{"compound": "Y2Si", "space_group": "Pnma", "method": "ML-r2SCAN", "lowest plasmon frequency [eV]": 14.1}
{"compound": "Ti4Nb3Zn16Mo", "space_group": "P-6m2", "method": "ML-r2SCAN", "lowest plasmon frequency [eV]": 15.6}
{"compound": "tetragonal Hf2BiPd3", "space_group": "P4/mmm, tetragonal", "method": "ML-r2SCAN", "lowest plasmon frequency [eV]": 12.2}
{"compound": "Np2Si3", "space_group": "I-43d", "method": "ML-r2SCAN", "lowest plasmon frequency [eV]": 15.9}
{"compound": "tetragonal Ba4Zr14Ta7Rh8Au2", "space_group": "P4/mmm, tetragonal", "method": "ML-r2SCAN", "lowest plasmon frequency [eV]": 12.4}
{"compound": "monoclinic YMgRh4", "space_group": "C2/m, monoclinic", "method": "ML-r2SCAN", "lowest plasmon frequency [eV]": 10.6}
{"compound": "orthorhombic Li2Pd2H", "space_group": "Cmce, orthorhombic", "method": "ML-r2SCAN", "lowest plasmon frequency [eV]": 8.9}
{"compound": "Sr2IrN", "space_group": "Immm", "method": "ML-r²SCAN+rVV10", "lowest plasmon frequency [eV]": 9.2}
{"compound": "cubic ScRh2Mg", "space_group": "Fm-3m, cubic", "method": "ML-r2SCAN", "lowest plasmon frequency [eV]": 12.2}
{"compound": "tetragonal LaVMnSi2", "space_group": "I-4m2, tetragonal", "method": "ML-r2SCAN", "lowest plasmon frequency [eV]": 14.9}
{"compound": "triclinic AlTlCo3Si2MoRu", "space_group": "P1, triclinic", "method": "ML-r2SCAN", "lowest plasmon frequency [eV]": 18.8}
{"compound": "hexagonal Zr14Mn3Ir3", "space_group": "P6_3/mcm, hexagonal", "method": "ML-r2SCAN", "lowest plasmon frequency [eV]": 15.9}
{"compound": "trigonal Ga2NiSb3Rh6C2", "space_group": "P3, trigonal", "method": "ML-r2SCAN", "lowest plasmon frequency [eV]": 18.4}
{"compound": "trigonal CaLaCu2Al2", "space_group": "P-3m1, trigonal", "method": "ML-r²SCAN+rVV10", "lowest plasmon frequency [eV]": 12.1}
{"compound": "rhombohedral Ba4V3Sn2S3", "space_group": "R-3m, rhombohedral", "method": "ML-r2SCAN", "lowest plasmon frequency [eV]": 11.3}
{"compound": "hexagonal ThPtIn", "space_group": "P-62m, hexagonal", "method": "ML-r2SCAN", "lowest plasmon frequency [eV]": 13.5}